compound, space group, case, method, result
HfTa2Bi, No. 63, -, ML-DFT (r2SCAN), elastic stiffness C11 162 GPa
ZnAu2InS4, Pmn21, at 300 K, ML-DFT (r2SCAN), heat-capacity-weighted anharmonic linewidth (% of frequency) 2.81
CaRu4P12, Im-3, -, ML-DFT (r2SCAN), DOS at EF 0.241 per eV per atom
NiCu5, No. 63, -, ML-DFT (r2SCAN), plasmonic quality factor −ε1/ε2 at 633 nm 0.72
MgCTe, No. 14, -, ML-r2SCAN+rVV10 shifted to the HSE06 gap, direct-transition absorption coefficient α(589 nm) 0.2 per μm
K2BiPaO6, No. 195, evaluated at temperature T = 300 K, ML-DFT (r2SCAN), tunnelling contribution as a percentage of thermal conductivity 21.2
Ca2ZrTa2V2CrO14, No. 12, -, ML-r2SCAN+U, density 6.00 g/cm³
La2Rh3CuIn2, No. 156, -, ML-DFT (r2SCAN), average volume per atom 21.5 Å³/atom